Neural-network predictions for possibly hypothetical materials (not calculations):

ML-r2SCAN meta-GGA run on TaCr2 on top of GaAs (110) finished: energy per unit interface area = 1.11 J m-2